Predictions of a model fitted to DFT for known or invented materials (not simulated directly):

BaSr4Ca [C2/m]; ML-r²SCAN; best-axis ρλ: 38.5 ×10⁻¹⁶ Ω m²
CaMgV16O40 [P63/mcm]; ML-r2SCAN+U; best-axis ρλ: 91 ×10⁻¹⁶ Ω m²
LaMgCo2 [I-4m2]; ML-r²SCAN; best-axis ρλ: 30.9 ×10⁻¹⁶ Ω m²
Y5Zr2Ge [I4/mcm]; ML-r²SCAN; best-axis ρλ: 27.0 ×10⁻¹⁶ Ω m²
Co2Ir7Pt2 [C2/m]; ML-r²SCAN; best-axis ρλ: 8.6 ×10⁻¹⁶ Ω m²
Ca3PtZn8 [R3m]; ML-r²SCAN; best-axis ρλ: 16.6 ×10⁻¹⁶ Ω m²
VW5Cr4 [P4/mmm]; ML-r²SCAN; best-axis ρλ: 10.4 ×10⁻¹⁶ Ω m²
Sr2Zn3GaAs4 [P-4m2]; ML-r²SCAN; best-axis ρλ: 17.7 ×10⁻¹⁶ Ω m²
Nb2IrAl3 [P63/mmc]; ML-r²SCAN; best-axis ρλ: 13.3 ×10⁻¹⁶ Ω m²
Hg3Sb2As4 [C2/c]; ML-r2SCAN+rVV10; best-axis ρλ: 102 ×10⁻¹⁶ Ω m²
CoAuGa3 [P-3m1]; ML-r²SCAN; best-axis ρλ: 12.3 ×10⁻¹⁶ Ω m²
BaNi2In10 [Fmmm]; ML-r²SCAN; best-axis ρλ: 15.0 ×10⁻¹⁶ Ω m²
Ni4InGeN2 [Amm2]; ML-r2SCAN+rVV10; best-axis ρλ: 12.9 ×10⁻¹⁶ Ω m²
SrAu2GaSi [I-4m2]; ML-r²SCAN; best-axis ρλ: 10.9 ×10⁻¹⁶ Ω m²
La2Bi3Mg [Fmmm]; ML-r²SCAN; best-axis ρλ: 27.9 ×10⁻¹⁶ Ω m²
Ag2V3SbS6 [Cm]; ML-r2SCAN+rVV10; best-axis ρλ: 35.5 ×10⁻¹⁶ Ω m²
FeNiPt4Ga2 [P4/mmm]; ML-r²SCAN; best-axis ρλ: 11.9 ×10⁻¹⁶ Ω m²
V5Sn4Pt15 [Cmmm]; ML-r²SCAN; best-axis ρλ: 20.9 ×10⁻¹⁶ Ω m²
K3LiZn2Cl9 [P-3m1]; ML-r²SCAN; best-axis ρλ: 56.3 ×10⁻¹⁶ Ω m²
Ni2SiTe4 [C2/m]; ML-r2SCAN+rVV10; best-axis ρλ: 17.6 ×10⁻¹⁶ Ω m²
Ba3Mg18Ga12RuRh4 [P4/nmm]; ML-r²SCAN; best-axis ρλ: 17.3 ×10⁻¹⁶ Ω m²
Zr2CuAl [Amm2]; ML-r²SCAN; best-axis ρλ: 8.6 ×10⁻¹⁶ Ω m²
La2Mg5Al5 [Pmmm]; ML-r²SCAN; best-axis ρλ: 18.3 ×10⁻¹⁶ Ω m²
Ba7Ca26La2Ru [Pmmn]; ML-r²SCAN; best-axis ρλ: 45.4 ×10⁻¹⁶ Ω m²
WPd4Al [Pmmm]; ML-r²SCAN; best-axis ρλ: 7.2 ×10⁻¹⁶ Ω m²
Sc3SrLa4 [Pmn21]; ML-r²SCAN; best-axis ρλ: 27.8 ×10⁻¹⁶ Ω m²
Ba2Pt6AlH [Pmm2]; ML-r²SCAN; best-axis ρλ: 20.6 ×10⁻¹⁶ Ω m²
YGa3Zn4 [P4/mmm]; ML-r²SCAN; best-axis ρλ: 14.6 ×10⁻¹⁶ Ω m²
Th2FeC2 [I4/mmm]; ML-r²SCAN; best-axis ρλ: 18.6 ×10⁻¹⁶ Ω m²
CdIn3Ga2 [P-3m1]; ML-r²SCAN; best-axis ρλ: 8.5 ×10⁻¹⁶ Ω m²
Hf2NiMn [P21/m]; ML-r²SCAN; best-axis ρλ: 15.4 ×10⁻¹⁶ Ω m²
Y6Zn2N [P21/c]; ML-r²SCAN; best-axis ρλ: 44.2 ×10⁻¹⁶ Ω m²